Machine-learning estimates, not calculations

{"formula": "WSi2(101)/ZrSi2(001)", "xc": "ML-estimated r2SCAN+rVV10", "work of interfacial separation [J/m²]": 2.81}
{"formula": "La2BiO2(101)/Cr3C(011)", "xc": "ML-estimated r2SCAN+rVV10", "work of interfacial separation [J/m²]": 2.38}
{"formula": "P6/mmm ThIr5(11-21) on I4/mmm WSi2(110)", "xc": "ML-estimated r2SCAN+rVV10", "work of interfacial separation [J/m²]": 4.5}
{"formula": "RuAl(111)/Sb2TeSe2(0001)", "xc": "ML-estimated r2SCAN+rVV10", "remark": "this method failed a lab check: work of separation", "work of interfacial separation [J/m²]": 2.52}
{"formula": "V(100)/PbS(100)", "xc": "ML-estimated r2SCAN+rVV10", "remark": "this method failed a lab check: work of separation", "work of interfacial separation [J/m²]": 3.35}
{"formula": "P63/mmc Re(10-10) on I4/mmm TiAl3(101)", "xc": "ML-estimated r2SCAN+rVV10", "work of interfacial separation [J/m²]": 4.46}
{"formula": "I4/mcm Ta2Ni(101) on I4/mmm TiAl3(101)", "xc": "ML-estimated r2SCAN+rVV10", "work of interfacial separation [J/m²]": 4.85}
{"formula": "Rh2S3(100)/BaZrO3(110)", "xc": "ML-estimated r2SCAN+rVV10", "work of interfacial separation [J/m²]": 1.12}
{"formula": "F-43m InSb(100) on Immm RbO(011)", "xc": "ML-estimated r2SCAN+rVV10", "work of interfacial separation [J/m²]": 0.34}
{"formula": "Mg4Nb2O9(0001)/Cr2O3(0001)", "xc": "ML-estimated r2SCAN+rVV10", "work of interfacial separation [J/m²]": 2.84}
{"formula": "Pt3Ge(211)/Ti3Al(10-10)", "xc": "ML-estimated r2SCAN+rVV10", "work of interfacial separation [J/m²]": 5.16}
{"formula": "R-3m HgIn(11-20) on C2/m HgCdO2(100)", "xc": "ML-estimated r2SCAN+rVV10", "remark": "this method failed a lab check: work of separation", "work of interfacial separation [J/m²]": 0.88}
{"formula": "RbDyO2(10-14)/Ba2NF(01-12)", "xc": "ML-estimated r2SCAN+rVV10", "work of interfacial separation [J/m²]": 0.55}
{"formula": "AlB2-type YSi2(10-11)/GaGeTe(0001)", "xc": "ML-estimated r2SCAN+rVV10", "remark": "this method failed a lab check: work of separation", "work of interfacial separation [J/m²]": 0.31}
{"formula": "La(111) on Mo2N(001) (anti-anatase structure)", "xc": "ML-estimated r2SCAN+rVV10", "remark": "this method has passed no lab check, and failed one on pairs that react", "work of separation (WoS) [J/m²]": 2.75}
{"formula": "FeNi3(100)/cubic CdS(110)", "xc": "ML-estimated r2SCAN+rVV10", "remark": "this method failed a lab check: work of separation", "work of interfacial separation [J/m²]": 2.17}